Machine-learning estimates, not calculations

ML-r²SCAN predicts that vacancy-assisted diffusion of substitutional indium on silicon sites in 4H-carborundum (P63mc) (-1 charge state) has a migration barrier of 4.91 eV.
estimated HSE gives tantalum interstitial migration in zincblende gallium(III) arsenide (F-43m) (+1 charge state) a migration barrier of 1.64 eV.
estimated HSE predicts that vacancy-assisted diffusion of substitutional gallium on nitrogen sites in orthorhombic disilicon dinitride oxide (Cmc21) (-1 charge state) has a migration barrier of 4.32 eV.
estimated r²SCAN predicts that vacancy-assisted diffusion of substitutional silver on indium sites in bixbyite indium sesquioxide (Ia-3) (-4 charge state) has a migration barrier of 2 eV.
estimated r²SCAN gives I migration by the vacancy mechanism in Y3Al5O12 (Ia-3d) (garnet, on O's site, paired with a vacancy of O, charge +3) a migration barrier of 2.46 eV.
ML-r²SCAN predicts that gold interstitial migration in fluorite-type calcium difluoride (Fm-3m) (+1 charge state) has a migration barrier of 1.25 eV.
ML-HSE gives vacancy-assisted diffusion of substitutional carbon on oxygen sites in bixbyite scandium(III) oxide (Ia-3) (+2 charge state) a migration barrier of 1.8 eV.
ML-predicted HSE gives vacancy-assisted diffusion of substitutional arsenic on oxygen sites in tetragonal stannous oxide (P4/nmm) (+1 charge state) a migration barrier of 1.7 eV.
ML-r²SCAN predicts that Sb migration by the interstitial mechanism in Si (Fd-3m) (diamond-cubic, charge 0) has a migration barrier of 0.83 eV.
ML-estimated r²SCAN predicts that Hf migration by the interstitial mechanism in Y2O3 (Ia-3) (bixbyite, charge +4) has a migration barrier of 2.11 eV.
ML-predicted r²SCAN predicts that vacancy-assisted diffusion of substitutional bromine on nitrogen sites in wurtzite gallium(III) nitride (P63mc) (-1 charge state) has a migration barrier of 4.35 eV.
surrogate HSE gives carbon interstitial migration in diamond-cubic germanium (Fd-3m) (+2 charge state) a migration barrier of 0.58 eV.